Surrogate-model predictions

With ML-predicted HSE06, we obtain for the complex formed by carbon on the oxygen site and tungsten on the hafnium site in monoclinic hafnium dioxide (remark: shallow levels aren't counted) a (2-/-) double acceptor level above the valence band of 4.77 eV.